Estimates for ideal, clean interfaces

1. P4mm PbTiO3(100) on C2/m As2Te3(100): ML-r²SCAN+rVV10 work of separation 0.3 J/m²
2. Pm-3m VIr3(110) on Imma Ca3GeO(121): ML-r²SCAN+rVV10 (remark: this method failed a lab check: work of separation) work of separation 2.7 J/m²
3. B-terminated MoB2(0001)–Sb(0001) interface: ML-r²SCAN+rVV10 (remark: this method has passed no lab check, and failed one on pairs that react) work of separation 0.8 J/m²
4. film of HfTe2(0001) on CaS(100): ML-r²SCAN+rVV10 (remark: this method failed a lab check: work of separation) work of separation 0.3 J/m²
5. Pm-3m Ti3AlC(111) on P21/m Pt6Si5(001): ML-r²SCAN+rVV10 work of separation 4.3 J/m²
6. film of SiTe2(0001) on Ba5Nb4O15(0001): ML-r²SCAN+rVV10 (remark: this method failed a lab check: work of separation) work of separation 0.4 J/m²
7. Pm-3m CsCl(100) on P4/nmm SrHBr(001): ML-r²SCAN+rVV10 work of separation 0.4 J/m²
8. film of Cr3C2(001) on MgBr2(0001): ML-r²SCAN+rVV10 (remark: this method failed a lab check: work of separation) work of separation 0.4 J/m²
9. film of Au(111) on Ho2O2Se(01-11): ML-r²SCAN+rVV10 (remark: this method failed a lab check: work of separation) work of separation 0.9 J/m²
10. film of Ti(0001) on K2SiF6(111): ML-r²SCAN+rVV10 (remark: this method failed a lab check: work of separation) work of separation 0.4 J/m²
11. I4/mmm Y2BiO2(103) on Fm-3m ScS(100): ML-r²SCAN+rVV10 work of separation 1 J/m²
12. film of CuS2(110) on LaCuOSe(102): ML-r²SCAN+rVV10 (remark: this method failed a lab check: work of separation) work of separation 0.7 J/m²
13. Fd-3m ScNi2(110) on Cmcm NbB(010): ML-r²SCAN+rVV10 work of separation 5.1 J/m²
14. film of Li(110) on NaAlF4(010): ML-r²SCAN+rVV10 (remark: this method failed a lab check: work of separation) work of separation 0.3 J/m²
15. film of TiRu(111) on HoRh(111): ML-r²SCAN+rVV10 work of separation 4.1 J/m²
16. film of Sn(100) on Cu3NbSe4(110): ML-r²SCAN+rVV10 (remark: this method failed a lab check: work of separation) work of separation 0.7 J/m²
17. film of In(110) on TaN(11-20) (P-62m): ML-r²SCAN+rVV10 work of separation 1.1 J/m²
18. Fm-3m CaF2(111) on Fm-3m CdO(100): ML-r²SCAN+rVV10 work of separation 0.7 J/m²
19. film of ZnSe2(100) on SrTiN2(001): ML-r²SCAN+rVV10 work of separation 0.6 J/m²
20. P21/m HfS3(001) on F-43m ZnTe(110): ML-r²SCAN+rVV10 work of separation 0.2 J/m²
21. film of Ta4N5(001) on TbN(100): ML-r²SCAN+rVV10 (remark: this method failed a lab check: work of separation) work of separation 3.2 J/m²
22. film of YPd3(110) on cubic SrZrO3(110): ML-r²SCAN+rVV10 (remark: this method failed a lab check: work of separation) work of separation 2 J/m²
23. film of NbC(100) on CoSi(100): ML-r²SCAN+rVV10 work of separation 2.8 J/m²
24. film of LaRh2(100) on YbIn(110): ML-r²SCAN+rVV10 work of separation 2.6 J/m²
25. film of Mo5Ge3(110) on TaRuSb(110): ML-r²SCAN+rVV10 (remark: this method failed a lab check: work of separation) work of separation 3.3 J/m²
26. film of V3Si(100) on Nb3B4(001): ML-r²SCAN+rVV10 work of separation 5.2 J/m²
27. film of MgPd(111) on VTc(110): ML-r²SCAN+rVV10 work of separation 3.5 J/m²
28. film of α-W(110) on ErMg(110): ML-r²SCAN+rVV10 work of separation 3.4 J/m²
29. Fm-3m Ag(110) on P4/mbm YB4(100): ML-r²SCAN+rVV10 work of separation 2.3 J/m²
30. film of BaZnOS(011) on CaZn2P2(0001): ML-r²SCAN+rVV10 work of separation 0.8 J/m²
31. film of α-W(111) on GeSe(001): ML-r²SCAN+rVV10 (remark: this method failed a lab check: work of separation) work of separation 2.6 J/m²
32. Sn-terminated SrSnO3(010)–Pt3Sn(111) interface: ML-r²SCAN+rVV10 (remark: this method failed a lab check: a work of adhesion's change between two substrates) work of separation 1.7 J/m²